Formula; Method; GB segregation free energy [eV]
zinc in silver at 600 K; ML-r2SCAN; -0.14